Formula & Method & Remark & Hole barrier from the first layer into the second [eV] \\
\hline
MgS$_{1-x}$Se$_x$ (x = 0.8125)/GaAs$_{1-x}$Sb$_x$ (x = 0.75) interface, coherently strained to (001)-oriented InP & ML-HSE06 + spin-orbit coupling & this method failed a lab check & -2.4 \\
InAs0.9375P0.0625/In0.875Al0.125P on InP(001) & ML-HSE06 + spin-orbit coupling & this method failed a lab check & 0.6 \\
In$_x$Ga$_{1-x}$As (x = 0.125)/AlAs$_{1-x}$Sb$_x$ (x = 0.5625) interface, coherently strained to (001)-oriented InP & ML-HSE06 + spin-orbit coupling & this method failed a lab check & 0.1 \\
Al$_x$Ga$_{1-x}$N (x = 0.9375)/In$_{0.0625}$Al$_{0.8125}$Ga$_{0.125}$N interface, coherently strained to (0001)-oriented AlN & ML-HSE06 + spin-orbit coupling & this method failed a lab check & -0.3 \\
Al0.875Ga0.125N/In0.0625Al0.9375N on GaN(0001) & ML-HSE06 + spin-orbit coupling & this method failed a lab check & 0.1 \\
In$_x$Ga$_{1-x}$P (x = 0.5)/Hg$_{0.0625}$Zn$_{0.9375}$S$_{0.6875}$Te$_{0.3125}$ interface, coherently strained to (001)-oriented Ge$_{0.96875}$Sn$_{0.03125}$ & ML-HSE06 + spin-orbit coupling & this method failed a lab check & 0.0 \\
In$_{0.1875}$Ga$_{0.8125}$As$_{0.75}$P$_{0.25}$/Al$_{0.3125}$Ga$_{0.6875}$P$_{0.125}$Sb$_{0.875}$ interface, coherently strained to (001)-oriented In$_{0.5}$Ga$_{0.5}$P & ML-HSE06 + spin-orbit coupling & this method failed a lab check & -0.9 \\
In$_{0.4375}$Al$_{0.5625}$As$_{0.375}$Sb$_{0.625}$/In$_{0.8125}$Al$_{0.1875}$As$_{0.6875}$Sb$_{0.3125}$ interface, coherently strained to (001)-oriented GaSb & ML-HSE06 + spin-orbit coupling & this method failed a lab check & 0.0 \\
In$_{0.3125}$Ga$_{0.6875}$As$_{0.75}$Sb$_{0.25}$/In$_x$Al$_{1-x}$As (x = 0.5625) interface, coherently strained to (001)-oriented Zn$_{0.125}$Cd$_{0.875}$Se & ML-HSE06 + spin-orbit coupling & this method failed a lab check & 0.5 \\
In$_x$Ga$_{1-x}$N (x = 0.1875)/In$_x$Al$_{1-x}$N (x = 0.125) interface, coherently strained to (0001)-oriented GaN & ML-HSE06 + spin-orbit coupling & this method failed a lab check & 0.7 \\
GaAs0.6875P0.3125/InAs0.3125P0.6875 on Al0.1875Ga0.8125As(001) & ML-HSE06 + spin-orbit coupling & this method failed a lab check & 0.0 \\
Al$_{0.0625}$Ga$_{0.9375}$As$_{0.9375}$Sb$_{0.0625}$/AlAs$_{1-x}$Sb$_x$ (x = 0.875) interface, coherently strained to (001)-oriented In$_{0.48}$Ga$_{0.52}$As & ML-HSE06 + spin-orbit coupling & this method failed a lab check & -0.2 \\